{"formula": "Pm-3m NdCd(110) on Pnma BaSi2O5(100)", "xc": "ML-r2SCAN+rVV10 with HSE06 band edges", "remark": "this method failed a lab check; 4f levels left out", "electron barrier [eV]": 0.8}